Rough figures, taken from calculations and perturbed at random

The As interstitial in the -1 charge state in La2O3 (hexagonal) was studied in approximate HSE06 (remark: The lowest form's or the saddle's largest moves, in the smaller cell and then in HSE06, add up to over 0.8 Å, so HSE06's value is less sure), where its migration barrier (within the (0 0 1) plane) equals 0.79 eV.